Machine-learning estimates, not calculations

estimated r2SCAN+rVV10 run on hexagonal niobium disilicide (0001)/cubic SrPd2 (111) finished: interfacial work of separation = 2.41 J/m^2
estimated r2SCAN+rVV10 run on tetragonal dizirconium silicide (101)/rock-salt lithium iodide (100) (remark: this method failed a lab check: work of separation) finished: interfacial work of separation = 0.84 J/m^2
estimated r2SCAN+rVV10 run on cubic sodium bromide (100)/cubic rubidium oxide (100) finished: interfacial work of separation = 0.21 J/m^2
estimated r2SCAN+rVV10 run on fcc lead (110)/rhombohedral KErS2 (0001) (remark: this method failed a lab check: work of separation) finished: interfacial work of separation = 0.23 J/m^2
estimated r2SCAN+rVV10 run on orthorhombic Ag3Sn (100)/trigonal CaZn2P2 (0001) (remark: this method failed a lab check: work of separation) finished: interfacial work of separation = 0.93 J/m^2
estimated r2SCAN+rVV10 run on cubic FeCo (110)/rhombohedral nickel(II) sulfide (02-21) finished: interfacial work of separation = 2.8 J/m^2
estimated r2SCAN+rVV10 run on orthorhombic copper germanide (001)/rhombohedral Bi2GeTe4 (0001) (remark: this method failed a lab check: work of separation) finished: interfacial work of separation = 0.76 J/m^2
estimated r2SCAN+rVV10 run on hexagonal tantalum diboride (10-11)/hexagonal strontium (0001) finished: interfacial work of separation = 1.9 J/m^2
estimated r2SCAN+rVV10 run on C15 NdPt2 (111)/orthorhombic aluminum tetraoxycarbide (010) (remark: this method failed a lab check: work of separation) finished: interfacial work of separation = 1.8 J/m^2
estimated r2SCAN+rVV10 run on C2/c Cu6Sn5(100) on P21/m NbSe3(001) finished: interfacial work of separation = 0.82 J/m^2
estimated r2SCAN+rVV10 run on cubic vanadium nitride (100)/orthorhombic YCuS2 (100) (remark: this method failed a lab check: work of separation) finished: interfacial work of separation = 0.49 J/m^2
estimated r2SCAN+rVV10 run on Ca(111) on Nb2O5(100) (B-type pentoxide structure) (remark: this method failed a lab check: a work of adhesion's change between two substrates) finished: interfacial work of separation = 2.28 J/m^2
estimated r2SCAN+rVV10 run on bcc cesium (110)/B2 ErMg (100) finished: interfacial work of separation = 0.59 J/m^2
estimated r2SCAN+rVV10 run on cubic tantalum carbide (100)/Chevrel-phase Mo3Te4 (10-11) finished: interfacial work of separation = 1.07 J/m^2
estimated r2SCAN+rVV10 run on tetragonal barium molybdate (112)/mullite-type Bi2Al4O9 (001) finished: interfacial work of separation = 0.5 J/m^2
estimated r2SCAN+rVV10 run on beryllium (0001)/Al-terminated lithium aluminate (101) (remark: this method failed a lab check: a work of adhesion's change between two substrates) finished: interfacial work of separation = 1.12 J/m^2
estimated r2SCAN+rVV10 run on I4/mcm Nb5Ge3(110) on Pm-3m RbGeI3(110) (remark: this method failed a lab check: work of separation) finished: interfacial work of separation = 1.5 J/m^2
estimated r2SCAN+rVV10 run on hexagonal dihafnium sulfide (10-12)/fluorite calcium fluoride (111) (remark: this method failed a lab check: work of separation) finished: interfacial work of separation = 0.9 J/m^2
estimated r2SCAN+rVV10 run on Im-3m Fe(100) on Fm-3m YH2(110) finished: interfacial work of separation = 2.19 J/m^2
estimated r2SCAN+rVV10 run on hexagonal Sc5Ge3 (0001)/trigonal BaMg2P2 (0001) (remark: this method failed a lab check: work of separation) finished: interfacial work of separation = 1.93 J/m^2
estimated r2SCAN+rVV10 run on hexagonal hafnium (0001)/rhombohedral strontium nitride iodide (0001) (remark: this method failed a lab check: work of separation) finished: interfacial work of separation = 0.56 J/m^2
estimated r2SCAN+rVV10 run on Fm-3m LaH2(111) on Fd-3m LiGa(111) finished: interfacial work of separation = 0.91 J/m^2
estimated r2SCAN+rVV10 run on rutile ruthenium dioxide (110)/cubic ZrIr3 (100) finished: interfacial work of separation = 3.5 J/m^2
estimated r2SCAN+rVV10 run on Pnma Pt2Ge3(100) on Cmcm HfTe5(010) finished: interfacial work of separation = 0.77 J/m^2